Approximate values: calculated results with some random noise added.

Using approximate r²SCAN (VASP, on a learned potential's structure, coarse mesh), we find that the segregation energy per defect for a (10-11) Ru GB with S solute occupying the substitutional site with less free volume is -0.81 eV.
Turning to the C-doped W Σ3(112) grain boundary (interstitial site 1, 2-fold supercell), the approximate HSE06 (Ansatz, on a learned potential's structure, mesh ang: 24) segregation energy per defect amounts to -1.71 eV.
In the case of the S-doped Cu Σ5(210) GB (tight-site substitution, 2× cell), the segregation energy per defect from approximate r²SCAN (VASP, on a learned potential's structure, cutoff ev: 450, grain ang: 13.5, mesh ang: 32, relaxed ang: 9.5) is about -0.8 eV.
According to approximate r²SCAN (VASP, on a learned potential's structure, cutoff ev: 450, mesh ang: 32), the segregation energy per defect for a Σ19(331) grain boundary in Cu with C at interstitial site 1 equals about -0.90 eV.
Going by approximate HSE06 (VASP, on a learned potential's structure, coarse mesh), the segregation energy per defect for a Σ11(113) grain boundary in Cu with C in hole 1 and C for its roomy atom and S for its tight atom, in a 3-fold cell should be -1.48 eV.
In approximate r²SCAN (Ansatz, on a learned potential's structure, grain ang: 15, mesh ang: 42, relaxed ang: 9), the segregation energy per defect associated with the C-doped W Σ3(112) grain boundary (interstitial site 1, 2-fold supercell) is about -1.50 eV.
Checked the approximate r²SCAN (Ansatz, on a learned potential's structure, coarse mesh) segregation energy per defect for the Mo Σ5(310) GB with a vacancy at its small-volume site and got -2.94 eV.
Estimated segregation energy per defect for a Σ13(320) grain boundary in Cu with S in hole 1 and S for its roomy atom (approximate r²SCAN (Ansatz, on a learned potential's structure, mesh ang: 32)): -1.19 eV.
Approximate DFT-r2SCAN segregation energy per defect for a Σ5(210) GB in Ir with interstitial S at site 1: -1.7 eV.
We consider a (10-13) grain boundary in Ru with C in hole 1 and O in hole 2, for which the approximate DFT-r2SCAN segregation energy per defect is about -0.88 eV.
As for Mo Σ11(113) GB + C (interstitial, site 1), the segregation energy per defect with approximate r²SCAN (Ansatz, on a learned potential's structure, mesh ang: 32) comes out at about -2.89 eV.
Note that the approximate r²SCAN (Ansatz, relaxing) segregation energy per defect for a Σ17(410) copper grain boundary with carbon in interstice 2, carbon replacing the host atom at the spacious site and sulfur replacing the one at the compact site is -1.29 eV.
Here the segregation energy per defect for the Ru(20-21) GB with O_i at site 1 and O_i at site 3 is given by approximate r²SCAN (Ansatz, on a learned potential's structure, coarse mesh) as about -1.66 eV.
What does approximate DFT-r2SCAN give for the segregation energy per defect of a Σ = 7 (123) tungsten grain boundary with one oxygen solute atom on its most spacious substitutional site? about -3.90 eV.
For the segregation energy per defect of a Σ5(210) grain boundary in Ir with S for its roomy atom, approximate r²SCAN (VASP, on a learned potential's structure, grain ang: 14, mesh ang: 32, relaxed ang: 10) yields about -2.2 eV.
